Learned estimates of DFT results for known or invented materials:

Calculations on CrZr5Sb2 in I4/mcm with ML-r2SCAN meta-GGA yield a single-crystal elastic constant C33 of 170 GPa.